Machine-learning estimates, not calculations

Within ML-HSE06, a single As atom replacing S adjacent to one Mn atom in place of a host Mo atom in 2H-MoS2 (P63/mmc) is found to have a defect-pair binding energy for As_S(-1) + Mn_Mo(+1) → As_S–Mn_Mo(0) of 0.7 eV. A single O vacancy and substitutional Cl on the O site on neighbouring sites in hexagonal La2O3 was studied in ML-HSE06, where its binding energy (attraction positive) for Cl_O(+1) + v_O(+1) → Cl_O–v_O(+2) equals 0.06 eV. Within estimated HSE06, substitutional P on the N site directly beside W on the Ga sublattice in wurtzite GaN is found to have a binding energy of the pair in charge state +3 of 0.23 eV. Within ML-HSE06, Li on the Hf site paired with Nb in place of one Hf atom in monoclinic HfO2 is found to have a binding energy (positive if they attract) (Li_Hf(-1) + Nb_Hf(+1) → Li_Hf–Nb_Hf(0)) of 0.47 eV.